Values estimated by a neural network for known or invented materials (not calculations)

- CsCl-type HoMg(100)/tetragonal Pb$_2$ZrTiO$_6$(110) [perovskite (100)] interface: ML-r²SCAN+rVV10 with HSE06 band edges (remark: this method failed a lab check; 4f levels left out) electron barrier 0.26 eV
- lithium aluminum oxide (space group I$\bar{4}$2d, No. 122), point defect O$_\text{i}$: ML-r²SCAN with HSE06 band edges (remark: further charges may be stable) transition level above valence band (+1/0) 0.99 eV
- TaSe$_2$/1L SnS junction: ML-r²SCAN+rVV10 unrelaxed work of separation 0.38 J/m²
- InP/AlAs heterostructure grown on InP(110): ML-HSE06 + spin-orbit coupling (remark: this method failed a lab check) hole barrier from the first layer into the second -0.06 eV
- a-Si$_{0.88}$B$_{0.07}$Ba$_{0.05}$O$_{0.41}$N: ML-DFT (r2SCAN) (remark: a learned potential made the glass) static dielectric constant 7.7
- Ag$_8$RbCs$_7$Te$_8$ (100) surface (space group P$\bar{1}$, No. 2): ML-r²SCAN+rVV10 surface energy 0.29 J/m²
- Mg4Ni2TcO8 (space group Pmmn): ML-r²SCAN+U shear modulus 101 GPa
- ZnLiAsSe3 (space group Pmn21): ML-r²SCAN+rVV10 energy of formation -0.66 eV per atom
- VK$_2$Te$_3$ (space group P$\bar{1}$, No. 2): ML-DFT (r2SCAN) electronic permittivity by r2SCAN 5.98
- MgK$_2$I$_2$Cl$_2$ (space group I4/mmm, No. 139): ML-r²SCAN+rVV10 bulk modulus 20.5 GPa
- TaNb$_7$ (110) surface (space group P4/mmm, No. 123): ML-DFT (r2SCAN) work function 4.59 eV
- Cd5ZnO6 (space group C2/m), interstitial Sr: an ML model of the study of a defect (r²SCAN, against HSE06's band edges) (remark: further charges may be stable) defect's formation energy in mid-gap, under the growth that favours it 2.00 eV
- a-SiO$_2$/a-HfO$_2$ interface with In–Th oxide interlayer (cation ratio 50:50): ML-DFT (r2SCAN) (remark: a learned potential made the glass; this method failed a lab check; the HfO2 is largely crystalline) threshold shift -0.214 V
- Sc5Ni8B6C7 (space group I4/mmm), (001) surface: an ML model of the study of adsorption in HSE06 (starting from r²SCAN's structures) adsorption energy of H by HSE06 -0.18 eV
- Ru$_3$CoLa$_2$ (space group R$\bar{3}$m, No. 166): ML-DFT (r2SCAN) shear modulus 22.5 GPa
- Pna21 MgGeN2(120) on C2/m HgCdO2(100): ML-r²SCAN+rVV10 (remark: this method failed a lab check) work of separation 1.56 J/m²
- Zn$_2$Ca$_2$Sr (131) surface (space group Cmmm, No. 65): ML-DFT (r2SCAN) work function 2.88 eV
- tetragonal NbAs(001)/tetragonal AlInP$_2$(100) [zincblende (110)] interface: ML-r²SCAN+rVV10 with HSE06 band edges (remark: this method failed a lab check) electron barrier 1.16 eV
- crystalline Hf$_3$TaN$_4$ in contact with a-HfSiO$_4$: ML-DFT (r2SCAN) (remark: a learned potential made the glass) unrelaxed work of separation 0.74 J/m²
- tin (space group I4$_1$/amd, No. 141), single gold impurity atom: ML-DFT (r2SCAN) heat of solution from its element 0.14 eV
- a-Nb$_2$O$_5$-In$_2$O$_3$-TiO$_2$ (molar ratio 57.4:27.8:14.8): ML-r²SCAN with HSE06's shift (remark: a learned potential made the glass; this method failed a lab check) predicted Tauc gap 4.13 eV
- rubidium hexafluorostannate (space group C2/c, No. 15): ML-DFT (r2SCAN) static permittivity 6.12
- Sn$_4$TeSe$_3$ (space group Cmc2$_1$, No. 36), point defect v$_\text{Sn}$: ML-r²SCAN+rVV10 with HSE06 band edges (remark: further charges may be stable) transition level above valence band (0/-1) 0.01 eV
- magnesium phosphide (212) surface (space group P4$_2$/nmc, No. 137): ML-RPBE adsorption energy of H by RPBE 0.77 eV